Surrogate-model predictions

Formula; Functional; Remark; Work of interfacial separation [J/m^2]
Fd-3m ZrMo2(111)/Pm-3m PbTiO3(100); estimated r2SCAN+rVV10; this method failed a lab check: work of separation; 2.89